Estimates from a network trained on simulations for possibly hypothetical materials:

Within ML-r²SCAN+rVV10, K2Y3I3Cl8 [R-3, rhombohedral] is found to have an isochoric specific heat at 298 K of 0.374 J/(g K).
Within ML-r²SCAN+U, MgCd3CuNi3O8 [P-1] is found to have a vibrational free energy (50 K) of 54.8 meV/atom.